Output of a DFT surrogate for possibly hypothetical materials (not calculations).

At the ML-r2SCAN level, intermetallic Hf$_{2}$Zn$_{3}$ [Cmcm, no. 63] shows a bulk modulus of 121 GPa.